Source of all values: a machine-learned model estimating the named method's output, not calculations or measurements. Some random noise has been added.

The table lists the ML-estimated r2SCAN+rVV10 work of separation after relaxation for GeO2(110) (rutile structure) covered first with P at a dose of 7.5e14 cm^-2 and then with CuPd(110) (remark: this method failed a lab check: a work of adhesion's change between two substrates) as 1.1 J/m².
The film-substrate work of separation (including relaxation, with the impurity remaining on the surface where it is more stable) that ML-estimated r2SCAN assigns to Rh(111)/MoN(10-11) (δ-MoN structure) with 3.1e14 atoms/cm² of C between film and substrate (remark: not checked against measurements) is 2.8 J/m².
For an interface holding 4.5e14 atoms/cm² of F between Sn(100) and rock salt-type NbC(001) (remark: not checked against measurements), the ML-estimated r2SCAN relaxed separation energy per unit area is 0.3 J/m2.
Entry for Au(001) bonded to rutile-type IrO2(100) with 1/2 ML of F in between (remark: not checked against measurements): ML-estimated r2SCAN relaxed separation work = 0.7 J/m2.
Entry for an interface holding 6.1 F atoms per square nanometre between Cu(001) and Mo2C(111) (ζ-Fe2N structure) (remark: not checked against measurements): ML-estimated r2SCAN work of separation (relaxed, with the impurity staying on whichever surface gives the lower energy) = 0.7 J/m².
Using ML-estimated r2SCAN+rVV10, we find that the impurity-modified work of separation for an interface holding S impurities at 6.2e14 cm⁻² between Ru(0001) and TiSi2(010) (C54 structure) (remark: this method has passed no lab check, and failed one on pairs that react) is 2.48 J/m².
ML-estimated r2SCAN+rVV10 work of separation for Al3Sc(111) deposited over 3.5e14 H atoms per square centimetre on YOF(0001) (rhombohedral oxyfluoride structure) (remark: this method failed a lab check: a work of adhesion's change between two substrates): 0.4 J/m².
Note on RuAl(110) bonded to rhombohedral MoB2-type MoB2(10-14) with Ti impurities at 1.3e15 cm⁻² in between (remark: not checked against measurements): relaxed separation work with ML-estimated r2SCAN is 4.31 J/m2.
The table lists the ML-estimated r2SCAN relaxed separation energy per unit area for the Rh(001)/HfO2(-111) (baddeleyite structure) boundary decorated with 3.4e14 atoms/cm² of B (remark: not checked against measurements) as 1.0 J/m2.
The relaxed separation energy per unit area that ML-estimated r2SCAN assigns to a layer of Ta(110) on a substrate of Nb2O5(111) (B-type pentoxide structure) with 10.9 S atoms per square nanometre sandwiched between them (remark: not checked against measurements) is 0.2 J/m2.
In the case of the In(101)/X1 oxyorthosilicate-type La2SiO5(-101) junction incorporating 4.8 atoms of O per square nanometre (remark: this method failed a lab check: a work of adhesion's change between two substrates), the relaxed work of separation from ML-estimated r2SCAN+rVV10 is 0.85 J/m².
We report the ML-estimated r2SCAN+rVV10 work of separation after relaxation for SnO2(110) (rutile structure) coated with Al(111), with B at a coverage of 0.17 ML at the boundary (remark: this method failed a lab check: a work of adhesion's change between two substrates) as 1.73 J/m2.
The work of separation after relaxation that ML-estimated r2SCAN assigns to Cd(0001) on NiGe(111) (MnP structure) with an amount of N equivalent to 1/3 ML between them (remark: not checked against measurements) is about 0.8 J/m2.
Method: ML-estimated r2SCAN; property: interfacial work of separation (both surfaces relaxed, impurity retained by the one that binds it more strongly); structure: Zn(0001) deposited over 13.2 atoms of B per square nanometre on V-ended A15-type V3Si(111) (remark: not checked against measurements); value: 1.6 J/m².
Note that the ML-estimated r2SCAN+rVV10 relaxed work of separation (cost per unit area of detaching the film, with the impurity on the more favourable face) for the Ag(111)/W-ended WC(0001) (tungsten carbide structure) interface with O at a dose of 9.8e14 cm^-2 (remark: this method has passed no lab check, and failed one on pairs that react) is about 0.99 J/m².
The predicted relaxed work of separation for an overlayer of TiN(001) on TiSi2(001) (C49 structure) with 1.1e15 atoms/cm² of H at the buried interface (remark: not checked against measurements), using ML-estimated r2SCAN, is 0.3 J/m².
The ML-estimated r2SCAN number for the work of separation (relaxed, with the impurity staying on whichever surface gives the lower energy) of Pd-ended PdCoO2(0001) (delafossite structure) covered first with a sheet density of 7.3e14 Mg atoms per cm² and then with Mo(110) (remark: not checked against measurements) is 2.0 J/m².
